Machine-learning estimates, not calculations

Formula & System & Theory & Remark & Result \\
\hline
rutile GeO2 & Se on the O sublattice next to Se on the O sublattice & ML-HSE06 & - & energy gain upon Se_O(+2) + Se_O(+2) → Se_O–Se_O(+4) 0.45 eV \\
wurtzite AlN & C on Al's site next to In on Al's site & ML-HSE06 & - & energy released by the reaction C_Al(-3) + In_Al(0) + 2 e⁻ → C_Al–In_Al(-5) 0.63 eV \\
bixbyite In2O3 & S_O-C_i pair & estimated HSE06 & shallow levels aren't counted & location of ε(+4/+2) above the valence band edge 1.75 eV \\
anatase TiO2 & N substituting for O adjacent to one Ag atom in place of a host Ti atom & ML-HSE06 & - & energy lowering upon pairing, Ag_Ti(-3) + N_O(-1) → Ag_Ti–N_O(-4) -0.23 eV \\